Surrogate-model predictions for possibly hypothetical materials (not first-principles results).

Task: estimate the ML-DFT (r2SCAN) result for amorphous HfO₂ covered by crystalline NbIrN₂, with 7 O/nm² at the interface (remark: a learned potential made the glass; this method failed a lab check).
Answer: effective work function 5.43 eV

Q: What does ML-DFT (r2SCAN) give for amorphous ZrO₂ covered by largely disordered Ni₃Ag, with 4.5 O/nm² at the interface (remark: a learned potential made the glass; this method failed a lab check)?
A: The effective work function is 5.04 eV.

Q: What does ML-DFT (r2SCAN) give for amorphous ZrO₂ covered by Co₃Rh, with 4.5 O/nm² at the interface (remark: a learned potential made the glass; this method failed a lab check)?
A: The effective work function is 5.03 eV.

Q: What does ML-DFT (r2SCAN) give for amorphous ZrO₂ covered by Sn₃Tc, with 2 O/nm² at the interface (remark: a learned potential made the glass; this method failed a lab check)?
A: The effective work function is 4.40 eV.

Q: What does ML-DFT (r2SCAN) give for amorphous ZrO₂ covered by crystalline Hf₃TaN₄ (remark: a learned potential made the glass; this method failed a lab check)?
A: The effective work function is 4.08 eV.

Task: estimate the ML-DFT (r2SCAN) result for amorphous ZrO₂ covered by crystalline RuW, with 4.5 O/nm² at the interface (remark: a learned potential made the glass; this method failed a lab check).
Answer: effective work function 4.49 eV

Q: What does ML-DFT (r2SCAN) give for amorphous HfO₂ covered by Al₃Cu, with 2 O/nm² at the interface (remark: a learned potential made the glass; this method failed a lab check)?
A: The effective work function is 3.51 eV.

Q: What does ML-DFT (r2SCAN) give for amorphous ZrO₂ covered by crystalline IrC, with 7 O/nm² at the interface (remark: a learned potential made the glass; this method failed a lab check)?
A: The effective work function is 4.80 eV.

Q: What does ML-DFT (r2SCAN) give for amorphous HfSiO₄ covered by crystalline Ru, with 2 O/nm² at the interface (remark: a learned potential made the glass; this method failed a lab check)?
A: The effective work function is 5.04 eV.

Task: estimate the ML-DFT (r2SCAN) result for amorphous HfO₂ covered by crystalline IrW (remark: a learned potential made the glass; this method failed a lab check).
Answer: effective work function 4.45 eV

Q: What does ML-DFT (r2SCAN) give for amorphous SiO₂ covered by CuW (remark: a learned potential made the glass; this method failed a lab check)?
A: The effective work function is 4.03 eV.

Task: estimate the ML-DFT (r2SCAN) result for amorphous SiO₂ covered by crystalline Os (remark: a learned potential made the glass; this method failed a lab check).
Answer: effective work function 4.81 eV